Properties predicted by machine learning.

1. Dy2TaNb2InO12 (P2/c), (001) surface: ML-r2SCAN filled surface-state level above Ev 0.415 eV
2. CaSnCu4Al2 (No. 187): ML-r2SCAN average imaginary part of the interband relative permittivity (800–2500 nm) 23.9
3. Bi2WO7 (P2): ML-r2SCAN+rVV10 and HSE06 wavenumber of the highest-lying longitudinal polar phonon 865 cm⁻¹
4. GaAs0.875Sb0.125/In0.125Al0.625Ga0.25As0.625Sb0.375 grown on InP(001): ML-HSE06 + SOC estimated Eg(GaAs0.875Sb0.125) 0.57 eV
5. Nb4V8Zn3Co3 (No. 123): ML-r2SCAN cohesive energy Ec 4.61 eV per atom
6. TaGaAg2 (No. 123): ML-r2SCAN elastic modulus (E) 127 GPa
7. GeSnIrO6 (P42nm): ML-r2SCAN+U second-order elastic constant C44 111.1 GPa
8. SmPd2Sr (Pnma): ML-r2SCAN spectral reflectance R(λ) at 633 nm 50.7 %